Surrogate-model predictions

ZnO (zinc(II) oxide), Co–H defect pair (Coᵢ–Hᵢ); surrogate DFT-HSE06 (remark: shallow levels aren't counted); (0/2+) level relative to the valence band maximum: 2.53 eV
SiO₂ (silicon dioxide) [P3₂21], interstitial vanadium diffusion, α-quartz, neutral charge state; ML-DFT-r2SCAN; migration barrier: 0.69 eV
AlN (aluminum nitride), Mg–Fe defect pair (Mg_Al–Feᵢ); surrogate DFT-HSE06 (remark: shallow levels aren't counted); (1-/0) level relative to the valence band maximum: 4.08 eV
beta-gallium(III) oxide, N–F defect pair (N_O–Fᵢ); ML-DFT-HSE06; binding energy (isolated defects minus complex) for (N_O-Fᵢ)[0] from N_O[1+] + Fᵢ[1-]: 1.11 eV
MgO (magnesia), interstitial Lu diffusion, 3+ charge state; ML-predicted DFT-r2SCAN; migration barrier: 2.36 eV
AlAs (aluminum arsenide), N–H defect pair (N_As–Hᵢ); ML-estimated DFT-HSE06; binding energy (isolated defects minus complex) for neutral defects: 1.22 eV
GaN (gallium(III) nitride), Ga–Cu defect pair (Ga_N–Cuᵢ); estimated DFT-HSE06; binding energy (isolated defects minus complex) for (Ga_N-Cuᵢ)[1-] from Ga_N[2-] + Cuᵢ[1+]: 1.89 eV
zircon (ZrSiO₄), Sb–Ti defect pair (Sb_Si–Ti_Si); surrogate DFT-HSE06; binding energy (isolated defects minus complex) for (Sb_Si-Ti_Si)[1-] from Sb_Si[1-] + Ti_Si[0]: 0.27 eV
o-hafnia [Pca2₁], Si–K defect pair (Si_Hf–Kᵢ); ML-DFT-HSE06; binding energy (isolated defects minus complex) for n-type limit, E_F = E_c: 0.36 eV
Si₃N₄ (silicon nitride) [P6₃/m], interstitial C diffusion, β-phase, neutral charge state; ML-predicted DFT-HSE06; migration barrier: 1.16 eV
GaAs (gallium(III) arsenide), Sn–Y defect pair (Sn_Ga–Y_Ga); estimated DFT-HSE06; binding energy (isolated defects minus complex) for E_F = E_v + E_g/2: -0.01 eV
InP (indium(III) phosphide), Si–Na defect pair (Si_P–Naᵢ); surrogate DFT-HSE06; binding energy (isolated defects minus complex) for (Si_P-Naᵢ)[0] from Si_P[1-] + Naᵢ[1+]: 0.44 eV
wurtzite beryllia, Ca–Zn defect pair (Ca_Be–Zn_Be); ML-DFT-HSE06; binding energy (isolated defects minus complex) for n-type limit, E_F = E_c: -0.11 eV
4H-silicon carbide [P6₃mc], Ag–Pt defect pair (Ag_C–Pt_C); ML-estimated DFT-HSE06 (remark: shallow levels aren't counted); (0/1+) level relative to the valence band maximum: 1.38 eV
CaF2 [Fm-3m], Sn migration by the vacancy mechanism, fluorite-type, on Ca's site, paired with a vacancy of Ca, charge 0; ML-estimated DFT-r2SCAN; migration barrier: 2.51 eV
rhombohedral LAO, Ge–vacancy defect pair (Ge_Al–V_Al); estimated DFT-HSE06; binding energy (isolated defects minus complex) for p-type limit, E_F = E_v: -0.45 eV